Learned estimates of DFT results for possibly hypothetical materials (not simulated directly).

Within ML-r2SCAN+rVV10, Al(100) [Fm-3m] on a MoO3(100) [Pnma] substrate (remark: this method failed a lab check) is found to have a work of separation of 2.20 J/m².
Fd-3m LiZn(110) on Fm-3m Cu(100), fit 2 was studied in ML-r2SCAN+rVV10 (remark: this method failed a lab check), where its work of separation equals 2.55 J/m².
Within ML-r2SCAN+rVV10, LiPd(10-11) [P-6m2] on a TiSi(210) [Pnma] substrate (remark: this method failed a lab check) is found to have a work of separation of 2.55 J/m².
NbN(100) [Fm-3m] on a Ba2TiO4(010) [P21/c] substrate was studied in ML-r2SCAN+rVV10 (remark: this method failed a lab check), where its work of separation equals 0.80 J/m².
Zn(0001) [P63/mmc] on a Pt2Si(101) [I4/mmm] substrate was studied in ML-r2SCAN+rVV10 (remark: this method failed a lab check), where its work of separation equals 2.17 J/m².
NbAs2(001) [C2/m] on a GaP(110) [F-43m] substrate was studied in ML-r2SCAN+rVV10 (remark: this method failed a lab check), where its work of separation equals 2.02 J/m².
RhSi(111) [P213] on a MgCN2(01-12) [R-3m] substrate was studied in ML-r2SCAN+rVV10 (remark: this method failed a lab check), where its work of separation equals 0.88 J/m².
Mo2C(101) [Pbcn] on a Cu(100) [Fm-3m] substrate, fit 2 was studied in ML-r2SCAN+rVV10 (remark: this method failed a lab check), where its work of separation equals 3.59 J/m².